InP1−xSbx (x = 0.4375)/GaAs1−xSbx (x = 0.9375) heterostructure grown on AlP0.25Sb0.75(001) | ML-HSE06 with spin–orbit coupling (remark: this method failed a lab check) | hole barrier from the first layer into the second: -0.3 eV
Ca1 O6 Pt1 Te1(2-1-14) surface (P-31c, #163) | ML-DFT-r2SCAN | surface energy: 1.3 J/m2
Hf3CuBa8 (R3m) | ML-DFT-r2SCAN | plasma frequency: 1.5 eV
amorphous Sc42Al40As14Ti4 oxide | ML-DFT-r2SCAN (remark: a learned potential made the glass) | formation energy: -3.2 eV/atom
1L-GaS/Rh (110) | ML-r2SCAN+rVV10 | unrelaxed work of separation: 1.4 J/m²
crystalline IrZn/a-HfSiO4 interface | ML-DFT-r2SCAN (remark: a learned potential made the glass; this method failed a lab check) | effective work function: 4.9 eV
a-MgSbTe (atomic ratio Mg:Sb:Te = 55:17:28) | ML-r2SCAN+rVV10 (remark: a learned potential made the glass) | formation energy: -0.6 eV/atom
Y3LiGeSe7 (P63) | ML-DFT-HSE06 | estimated band gap: 2.3 eV
As3 Ca2 Pa1 (C2/m, #12) | ML-DFT-r2SCAN | hole mass: 1.6 m_e
crystalline TiAlN2/a-Al2O3 interface, with 4.5 interfacial O atoms per nm² | ML-DFT-r2SCAN (remark: a learned potential made the glass) | unrelaxed work of separation: 4.7 J/m²
LaCeO2 (R-3m), (10-11) surface | ML-DFT-r2SCAN | work function: 2.5 eV
In0.6875Al0.1875Ga0.125As/GaSb heterostructure grown on InP(001) | ML-HSE06 with spin–orbit coupling (remark: this method failed a lab check) | electron barrier from the first layer into the second: 0.8 eV